Al0.125Ga0.875As0.125Sb0.875/GaAsSb (Sb fraction 0.4375) heterostructure grown on GaAs(001); ML-HSE06 + SOC (remark: this method failed a lab check); band offset CBM(GaAs0.5625Sb0.4375) − CBM(Al0.125Ga0.875As0.125Sb0.875): -0.03 eV
GaAsSb (Sb fraction 0.3125)/Hg0.25Zn0.75S0.125Se0.875 heterostructure grown on In0.8125Ga0.1875P(001); ML-HSE06 + SOC (remark: this method failed a lab check); band offset CBM(Hg0.25Zn0.75S0.125Se0.875) − CBM(GaAs0.6875Sb0.3125): -0.28 eV
InAs0.9375Sb0.0625/In0.9375Ga0.0625As0.5Sb0.5 on InAs(110); ML-HSE06 + SOC (remark: this method failed a lab check); band offset CBM(In0.9375Ga0.0625As0.5Sb0.5) − CBM(InAs0.9375Sb0.0625): 0.35 eV
In0.1875Ga0.8125As0.75P0.25/HgMgS (Hg fraction 0.25) heterostructure grown on GaAs(001); ML-HSE06 + SOC (remark: this method failed a lab check); band offset CBM(Hg0.25Mg0.75S) − CBM(In0.1875Ga0.8125As0.75P0.25): -0.14 eV
Ge0.9375Sn0.0625/Si0.4375Ge0.5625 on Ge(001); ML-HSE06 + SOC (remark: this method failed a lab check); band offset CBM(Si0.4375Ge0.5625) − CBM(Ge0.9375Sn0.0625): -0.24 eV
ZnCdS (Zn fraction 0.1875)/In0.125Al0.4375Ga0.4375As heterostructure grown on In0.25Al0.75As(001); ML-HSE06 + SOC (remark: this method failed a lab check); band offset CBM(In0.125Al0.4375Ga0.4375As) − CBM(Zn0.1875Cd0.8125S): 0.66 eV
In0.8125Ga0.1875As/In0.5Al0.5As0.75Sb0.25 on In0.875Al0.125As(001); ML-HSE06 + SOC (remark: this method failed a lab check); band offset CBM(In0.5Al0.5As0.75Sb0.25) − CBM(In0.8125Ga0.1875As): 0.69 eV
InAsP (P fraction 0.75)/CdMgSe (Cd fraction 0.4375) heterostructure grown on GaAs(001); ML-HSE06 + SOC (remark: this method failed a lab check); band offset CBM(Cd0.4375Mg0.5625Se) − CBM(InAs0.25P0.75): 0.28 eV
InGaAs (In fraction 0.25)/In0.4375Al0.1875Ga0.375As heterostructure grown on InP(001); ML-HSE06 + SOC (remark: this method failed a lab check); band offset CBM(In0.4375Al0.1875Ga0.375As) − CBM(In0.25Ga0.75As): 0.15 eV
GeSn (Sn fraction 0.09375)/SiGe (Ge fraction 0.8125) heterostructure grown on Ge0.9Sn0.1(001); ML-HSE06 + SOC (remark: this method failed a lab check); band offset CBM(Si0.1875Ge0.8125) − CBM(Ge0.90625Sn0.09375): 0.12 eV
In0.25Al0.5625Ga0.1875N/AlGaN (Al fraction 0.25) heterostructure grown on GaN(0001); ML-HSE06 + SOC (remark: this method failed a lab check); band offset CBM(Al0.25Ga0.75N) − CBM(In0.25Al0.5625Ga0.1875N): 0.38 eV
In0.625Ga0.375As0.875P0.125/GaAs heterostructure grown on InP(001); ML-HSE06 + SOC (remark: this method failed a lab check); band offset CBM(GaAs) − CBM(In0.625Ga0.375As0.875P0.125): 0.23 eV
GaP/AlGaSb (Al fraction 0.125) heterostructure grown on GaAs(001); ML-HSE06 + SOC (remark: this method failed a lab check); band offset CBM(Al0.125Ga0.875Sb) − CBM(GaP): 0.09 eV
Hg0.6875Zn0.1875Cd0.125Te/CdTe heterostructure grown on CdS0.375Te0.625(001); ML-HSE06 + SOC (remark: this method failed a lab check); band offset CBM(CdTe) − CBM(Hg0.6875Zn0.1875Cd0.125Te): 0.74 eV
GaSb/GaAsP (P fraction 0.1875) heterostructure grown on InP(001); ML-HSE06 + SOC (remark: this method failed a lab check); band offset CBM(GaAs0.8125P0.1875) − CBM(GaSb): -0.55 eV
AlGaAs (Al fraction 0.3125)/In0.8125Al0.1875As0.0625P0.9375 heterostructure grown on GaAs(001); ML-HSE06 + SOC (remark: this method failed a lab check); band offset CBM(In0.8125Al0.1875As0.0625P0.9375) − CBM(Al0.3125Ga0.6875As): -0.17 eV
Al0.9375Ga0.0625As0.375P0.625/In0.0625Ga0.9375As0.5P0.5 heterostructure grown on AlAs0.5P0.5(001); ML-HSE06 + SOC (remark: this method failed a lab check); band offset CBM(In0.0625Ga0.9375As0.5P0.5) − CBM(Al0.9375Ga0.0625As0.375P0.625): 0.44 eV
In0.8125Ga0.1875As0.1875P0.8125/In0.125Al0.75Ga0.125As0.625Sb0.375 heterostructure grown on In0.875Al0.125As(001); ML-HSE06 + SOC (remark: this method failed a lab check); band offset CBM(In0.125Al0.75Ga0.125As0.625Sb0.375) − CBM(In0.8125Ga0.1875As0.1875P0.8125): 0.72 eV
InSb/AlAs0.0625Sb0.9375 on InP(001); ML-HSE06 + SOC (remark: this method failed a lab check); band offset CBM(AlAs0.0625Sb0.9375) − CBM(InSb): 0.48 eV
InAs/Zn0.3125Cd0.6875S0.75Te0.25 heterostructure grown on GaAs(001); ML-HSE06 + SOC (remark: this method failed a lab check); band offset CBM(Zn0.3125Cd0.6875S0.75Te0.25) − CBM(InAs): 0.37 eV
In0.25Ga0.75As0.75Sb0.25/InGaAs (In fraction 0.9375) heterostructure grown on GaSb(110); ML-HSE06 + SOC (remark: this method failed a lab check); band offset CBM(In0.9375Ga0.0625As) − CBM(In0.25Ga0.75As0.75Sb0.25): -0.07 eV
Al0.25Ga0.75As0.25P0.75/AlAsSb (Sb fraction 0.6875) heterostructure grown on Al0.25Ga0.75As(001); ML-HSE06 + SOC (remark: this method failed a lab check); band offset CBM(AlAs0.3125Sb0.6875) − CBM(Al0.25Ga0.75As0.25P0.75): -0.13 eV
InAlSb (In fraction 0.125)/AlSb heterostructure grown on In0.7Al0.3As(001); ML-HSE06 + SOC (remark: this method failed a lab check); band offset CBM(AlSb) − CBM(In0.125Al0.875Sb): 0.02 eV
In0.1875Ga0.8125N/In0.25Al0.75N on In0.125Ga0.875N(0001); ML-HSE06 + SOC (remark: this method failed a lab check); band offset CBM(In0.25Al0.75N) − CBM(In0.1875Ga0.8125N): 0.62 eV